Surrogate-model predictions

Compound, System, Method, Remark, Result
monoclinic HfO2, nearest-neighbor pair of molybdenum substituting for hafnium and carbon replacing an oxygen atom, surrogate HSE06, shallow levels aren't counted, thermodynamic +8/+6 level above the valence band 1.31 eV
theta-Al2O3, C_i interstitial beside an Al vacancy, surrogate HSE06, shallow levels aren't counted, transition level above valence band (+1/0) 1.61 eV